Properties predicted by machine learning for real and hypothetical materials.

## AgTaO3/KNbO3 on SrTiO3(001)
an ML model of a dielectric-dependent hybrid + spin-orbit coupling results
remark: this method failed a lab check
CBO (KNbO3 − AgTaO3): -0.9 eV

## Ba0.5Pb0.5Hf0.5Sn0.5O3/Sr0.5Pb0.5Hf0.5Ti0.5O3 heterojunction on La0.5Y0.5Al0.25Lu0.75O3(001)
an ML model of a dielectric-dependent hybrid + spin-orbit coupling results
remark: this method failed a lab check
CBO (Sr0.5Pb0.5Hf0.5Ti0.5O3 − Ba0.5Pb0.5Hf0.5Sn0.5O3): -0.3 eV